Machine-learning estimates, not calculations

{"compound": "Au(111) [Fm-3m]/Hf2Ge(112) [I4/mcm]", "method": "estimated r²SCAN+rVV10", "work of separation [J/m²]": 3.62}
{"compound": "C(100) [Fd-3m]/LiC(101) [Immm]", "method": "estimated r²SCAN+rVV10", "work of separation [J/m²]": 1.13}
{"compound": "Fm-3m KCl(100) on Fm-3m GeTe(110)", "method": "estimated r²SCAN+rVV10", "work of separation [J/m²]": 0.22}
{"compound": "Sr3SiO(010) [Pnma]/BiF3(010) [Pnma]", "method": "estimated r²SCAN+rVV10", "work of separation [J/m²]": 1.69}
{"compound": "I4/m Ti5Se4(110) on Fm-3m CaO(100)", "method": "estimated r²SCAN+rVV10", "remark": "this method failed a lab check: work of separation", "work of separation [J/m²]": 0.96}
{"compound": "PrPt2(111) [Fd-3m]/SrAg5(0001) [P6/mmm]", "method": "estimated r²SCAN+rVV10", "work of separation [J/m²]": 2.63}
{"compound": "HfSiS(001) [P4/nmm]/TaAs(001) [I41md]", "method": "estimated r²SCAN+rVV10", "work of separation [J/m²]": 3.19}
{"compound": "PbTe(100) [Fm-3m]/SrHBr(001) [P4/nmm]", "method": "estimated r²SCAN+rVV10", "work of separation [J/m²]": 0.22}
{"compound": "ZrO2(111) [Fm-3m]/CaSO4(100) [Cmcm]", "method": "estimated r²SCAN+rVV10", "work of separation [J/m²]": 0.85}
{"compound": "CoSi2(110) [Fm-3m]/TiH2(112) [I4/mmm]", "method": "estimated r²SCAN+rVV10", "work of separation [J/m²]": 2.5}
{"compound": "ZrS(001) [P4/nmm]/ThOS(001) [P4/nmm]", "method": "estimated r²SCAN+rVV10", "remark": "this method failed a lab check: work of separation", "work of separation [J/m²]": 0.49}
{"compound": "Cmcm CaTi2O4(010) on P63/mmc Cd(0001)", "method": "estimated r²SCAN+rVV10", "work of separation [J/m²]": 1.29}
{"compound": "W(110) [Im-3m]/YRh2(110) [Fd-3m]", "method": "estimated r²SCAN+rVV10", "work of separation [J/m²]": 4.7}
{"compound": "ZrRh3(100) [Pm-3m]/PaAs2(001) [P4/nmm]", "method": "estimated r²SCAN+rVV10", "work of separation [J/m²]": 4.48}
{"compound": "IrGe4(10-11) [P3121]/GaN(100) [F-43m]", "method": "estimated r²SCAN+rVV10", "remark": "this method failed a lab check: work of separation", "work of separation [J/m²]": 3.42}
{"compound": "NbN(100) [Fm-3m]/Al(100) [Fm-3m]", "method": "estimated r²SCAN+rVV10", "work of separation [J/m²]": 1.64}